MgPbI4 (space group C2/m) / ML-r2SCAN+rVV10 / hole effective mass: 0.85 m_0